Neural-network predictions for possibly hypothetical materials (not simulated directly)

PtS2 monolayer on a Zr(0001) electrode by ML-r2SCAN+rVV10 with HSE06 band edges (remark: this method failed a lab check) => n-type Schottky barrier 1.83 eV
Fe2 Mg7 O9 in C2, no. 5, Mn-on-Fe substitution by an ML model of the study of a defect (r2SCAN, against HSE06's band edges) (remark: further charges may be stable) => defect formation enthalpy at mid-gap E_F under the growth conditions most favourable to the defect 1.12 eV
CaLa2O4 in Cmcm by ML-r2SCAN (remark: without LO-TO splitting) => maximum zone-center phonon frequency (no LO-TO splitting) 540 cm⁻¹
P21/c MoO2(010) on I-42d AgGaTe2(110) by ML-r2SCAN+rVV10 with HSE06 band edges (remark: this method failed a lab check) => n-type Schottky barrier 0.75 eV
Mg(0001)/Sc-terminated aluminium diboride-structured ScB2(0001) by ML-r2SCAN+rVV10 (remark: this method failed a lab check) => work of separation 1.92 J/m²
Ba1 Ru2 Sn2 in I4/mmm, no. 139 by ML-r2SCAN => predicted VBM–CBM gap 0.00 eV
Ag(001)/rock salt-structured NaCl(110) by ML-r2SCAN+rVV10 (remark: this method failed a lab check) => work of separation 0.46 J/m²
Cd2 O4 Pb1 in I-4, no. 82 by ML-r2SCAN+rVV10 => direction-averaged phonon thermal conductivity of the isotopically pure crystal at room temperature from the Boltzmann transport equation with r2SCAN 3.9 W/m-K
Lu3 O6 Ti1 in R-3, no. 148, at T = 300 K by ML-r2SCAN+U => monoisotopic lattice thermal conductivity 8.7 W/m-K
Al3 Mg2 Na1 S7 in P2_1/c, no. 14 by ML-r2SCAN+rVV10 => enthalpy of formation -1.43 eV/atom
Nb2NiRuSn2 in I-42d, Ag on Sn's site, in the growth that favours it most by ML-r2SCAN with HSE06 band edges (remark: further charges may be stable) => defect formation energy at mid-gap 2.68 eV
CsCdP3O9 in Pnma, In on Cd's site, in the growth that favours it most by ML-r2SCAN with HSE06 band edges (remark: further charges may be stable) => defect formation energy at mid-gap -0.10 eV